Estimated by a model fitted to DFT

[estimated r2SCAN+rVV10] trigonal Sb2Te(0001)/cubic HfN(100): W_sep = 1.12 J/m²
[estimated r2SCAN+rVV10] ReO3-type ScF3(110)/tetragonal InGaSb2(100) [zincblende (110)]: W_sep = 0.47 J/m²
[estimated r2SCAN+rVV10] t-ZrO2(100)/scheelite-type CaZnF4(001): W_sep = 1.25 J/m²
[estimated r2SCAN+rVV10] TiSi2(010) (Fddd)/tetragonal MoSi2(101): W_sep = 2.9 J/m²
[estimated r2SCAN+rVV10] rhombohedral RbTbSe2(10-14)/α-BaCu2Se2(001): W_sep = 1.12 J/m²
[estimated r2SCAN+rVV10] P6/mmm TaB2(10-12) on P42/mnm NiF2(110) (remark: this method failed a lab check: work of separation): W_sep = 1.66 J/m²
[estimated r2SCAN+rVV10] cubic FeNi3(110)/cubic V3Ge(110): W_sep = 5.33 J/m²
[estimated r2SCAN+rVV10] rhombohedral La4Ti3O12(0001)/palmierite-type Sr3V2O8(0001): W_sep = 1.89 J/m²